Estimated by a model fitted to DFT

ML-predicted r2SCAN+rVV10 gives hexagonal MoN(10-10) covered by tetragonal ZrAl<sub>3</sub>(001) a work of separation of 3.7 J/m^2. ML-predicted r2SCAN+rVV10 predicts that zircon-type GdVO<sub>4</sub>(100) covered by trigonal CaO<sub>2</sub>H<sub>2</sub>(0001) has a work of separation of 0.52 J/m^2. ML-predicted r2SCAN+rVV10 predicts that hexagonal ZnO(11-20) covered by cubic Ir(110) (remark: this method failed a lab check: work of separation) has a work of separation of 2.17 J/m^2. ML-predicted r2SCAN+rVV10 gives cubic SrPd<sub>2</sub>(100) covered by orthorhombic ScGe(001) a work of separation of 2.18 J/m^2. ML-predicted r2SCAN+rVV10 gives rhombohedral RbLaO<sub>2</sub>(0001) covered by tetragonal PbTiO<sub>3</sub>(210) a work of separation of 0.61 J/m^2. ML-predicted r2SCAN+rVV10 gives tetragonal Ba<sub>4</sub>Sb<sub>2</sub>O(101) covered by cubic LaPt<sub>2</sub>(111) (remark: this method failed a lab check: work of separation) a work of separation of 1.47 J/m^2. ML-predicted r2SCAN+rVV10 predicts that tetragonal AlInAs<sub>2</sub>(112) [zincblende (110)] covered by fcc Ni(110) (remark: this method failed a lab check: work of separation) has a work of separation of 2.96 J/m^2. ML-predicted r2SCAN+rVV10 predicts that La(111) on BeO(11−20) (wurtzite structure) (remark: this method failed a lab check: a work of adhesion's change between two substrates) has a work of separation of 1.02 J/m^2. ML-predicted r2SCAN+rVV10 predicts that I4/mcm Ta2B(101) on P21/c LaTaO4(001) (remark: this method failed a lab check: work of separation) has a work of separation of 2.48 J/m^2. ML-predicted r2SCAN+rVV10 predicts that hexagonal Be(10-10) covered by cubic YZn(100) has a work of separation of 3.37 J/m^2. ML-predicted r2SCAN+rVV10 predicts that kagome CoSn(10-10) covered by orthorhombic YGe(001) has a work of separation of 2.35 J/m^2. ML-predicted r2SCAN+rVV10 gives orthorhombic SrZrO<sub>3</sub>(001) covered by α-Pt<sub>2</sub>Si(112) (remark: this method failed a lab check: work of separation) a work of separation of 1.39 J/m^2. ML-predicted r2SCAN+rVV10 predicts that antifluorite Rh<sub>2</sub>P(110) covered by fcc Al(100) has a work of separation of 3.32 J/m^2. ML-predicted r2SCAN+rVV10 gives trigonal SiO<sub>2</sub>(10-10) covered by MAX-phase Ti<sub>2</sub>AlN(0001) (remark: this method failed a lab check: work of separation) a work of separation of 3.91 J/m^2. ML-predicted r2SCAN+rVV10 predicts that trigonal B<sub>2</sub>O<sub>3</sub>(01-11) covered by cubic SrSe(100) has a work of separation of 0.54 J/m^2. ML-predicted r2SCAN+rVV10 gives Ca(001) on a CuAl2-type Mo<sub>2</sub>B(101) substrate (remark: this method has passed no lab check, and failed one on pairs that react) a work of separation of 2.19 J/m^2. ML-predicted r2SCAN+rVV10 predicts that hexagonal Ta<sub>2</sub>AlC(0001) covered by hexagonal HfB<sub>2</sub>(0001) has a work of separation of 7.87 J/m^2. ML-predicted r2SCAN+rVV10 predicts that tetragonal LaCuOSe(102) covered by orthorhombic SrN<sub>6</sub>(011) has a work of separation of 0.49 J/m^2. ML-predicted r2SCAN+rVV10 gives tetragonal Hf<sub>2</sub>Si(001) covered by rock-salt HoAs(100) a work of separation of 2.51 J/m^2. ML-predicted r2SCAN+rVV10 predicts that Re(0001) on B-ended Ta2B(001) (CuAl2 structure) (remark: this method has passed no lab check, and failed one on pairs that react) has a work of separation of 5.56 J/m^2. ML-predicted r2SCAN+rVV10 gives spinel MgIn<sub>2</sub>S<sub>4</sub>(100) covered by tetragonal BaO<sub>2</sub>(001) a work of separation of 0.4 J/m^2. ML-predicted r2SCAN+rVV10 gives rhombohedral RbNdO<sub>2</sub>(0001) covered by trigonal SrMg<sub>2</sub>As<sub>2</sub>(0001) a work of separation of 0.27 J/m^2. ML-predicted r2SCAN+rVV10 predicts that hexagonal CdS(11-20) covered by tetragonal W<sub>5</sub>Si<sub>3</sub>(100) (remark: this method failed a lab check: work of separation) has a work of separation of 1.53 J/m^2. ML-predicted r2SCAN+rVV10 gives zinc-blende BeTe(111)B covered by rhombohedral CdCl<sub>2</sub>(0001) a work of separation of 0.19 J/m^2. ML-predicted r2SCAN+rVV10 predicts that orthorhombic ZrTe<sub>5</sub>(010) covered by rock-salt HoS(100) has a work of separation of 0.66 J/m^2. ML-predicted r2SCAN+rVV10 predicts that cubic CdTe(110) covered by rhombohedral BiFeO<sub>3</sub>(11-20) has a work of separation of 0.56 J/m^2. ML-predicted r2SCAN+rVV10 predicts that orthorhombic CoGe<sub>2</sub>(201) covered by tetragonal TiH<sub>2</sub>(112) has a work of separation of 2.09 J/m^2. ML-predicted r2SCAN+rVV10 predicts that hexagonal LaSeF(10-10) covered by tetragonal CoPt(001) (remark: this method failed a lab check: work of separation) has a work of separation of 0.57 J/m^2. ML-predicted r2SCAN+rVV10 gives orthorhombic Ta<sub>3</sub>N<sub>5</sub>(001) covered by α-SrUO<sub>4</sub>(01-12) a work of separation of 1.54 J/m^2. ML-predicted r2SCAN+rVV10 predicts that W(110) on a N-terminated ε-Fe2N-type Ta<sub>2</sub>N(−12−11) substrate (remark: this method has passed no lab check, and failed one on pairs that react) has a work of separation of 4.56 J/m^2. ML-predicted r2SCAN+rVV10 gives Os(0001) on a rutile-type IrO<sub>2</sub>(110) substrate (remark: this method has passed no lab check, and failed one on pairs that react) a work of separation of 2.65 J/m^2. ML-predicted r2SCAN+rVV10 gives cubic FeRh(110) covered by cubic CoSi(100) a work of separation of 3.79 J/m^2.